Estimates for ideal, clean interfaces

ML-r²SCAN+rVV10 gives tetragonal Nb₅Ge₃(110)/tetragonal HfSiS(001) a work of separation of 2 J/m².

ML-r²SCAN+rVV10 predicts that B2 HoHg(111)/InSe(0001) (P6₃/mmc) (remark: this method failed a lab check: work of separation) has a work of separation of 1.9 J/m².

ML-r²SCAN+rVV10 gives trigonal IrGe₄(0001)/hexagonal NbB₂(0001) a work of separation of 4.2 J/m².

ML-r²SCAN+rVV10 predicts that cubic LaRh₂(100)/B2 NdHg(100) has a work of separation of 3.6 J/m².

ML-r²SCAN+rVV10 gives P6/mmm TiB2(10-12) on Fm-3m ZrO2(110) (remark: this method failed a lab check: work of separation) a work of separation of 2.3 J/m².

ML-r²SCAN+rVV10 gives rhombohedral Sb(0001)/trigonal Pr₂O₃(0001) (remark: this method failed a lab check: work of separation) a work of separation of 0.5 J/m².

ML-r²SCAN+rVV10 gives P4/mmm MnIr(110) on I4/mmm TiAl3(112) a work of separation of 4.2 J/m².

ML-r²SCAN+rVV10 predicts that tetragonal BaO₂(001)/cubic BaSnO₃(100) has a work of separation of 0.8 J/m².

ML-r²SCAN+rVV10 predicts that hexagonal LaZn₅(101̄0)/hexagonal PtSb(101̄0) has a work of separation of 2.5 J/m².

ML-r²SCAN+rVV10 gives P6422 TaSi2(0001) on P4/nmm NdSF(001) (remark: this method failed a lab check: work of separation) a work of separation of 1.4 J/m².

ML-r²SCAN+rVV10 gives Ibam Ba2ZnBi2(011) on I41/a BaWO4(101) a work of separation of 0.7 J/m².

ML-r²SCAN+rVV10 gives the Ta-terminated Ta₂B(001)–Ta(110) interface (remark: this method has passed no lab check, and failed one on pairs that react) a work of separation of 5 J/m².